Machine-learning estimates, not calculations

Task: estimate the estimated HSE06 result for a complex of interstitial Cl and C occupying one S site at nearest-neighbour separation in zinc-blende ZnS [F-43m] (remark: shallow levels aren't counted).
Answer: 0/-1 charge-state transition energy above the VBM 1.28 eV

Task: estimate the ML-estimated HSE06 result for the B_Hf-F_i complex in monoclinic HfO2 [P21/c] (remark: shallow levels aren't counted).
Answer: ε(-3/-4) above the valence band maximum 5.61 eV